ML-r²SCAN gives crystalline MoZrN2 on amorphous HfO2 with 7 O/nm² between them (remark: a learned potential made the glass; this method failed a lab check) an eWF of 4.84 eV.

ML-r²SCAN gives Eu on GaN(000-1) an interfacial energy per unit area (γ_int) of -0.17 J/m2.

ML-r²SCAN gives Si in dilute solid solution in cubic rhodium metal (Fm-3m, cubic) a solution energy E_sol (elemental solute reference) of -1.57 eV.

ML-r²SCAN predicts that Hf3Ag on amorphous SiO2 (remark: a learned potential made the glass; this method failed a lab check) has an eWF of 3.79 eV.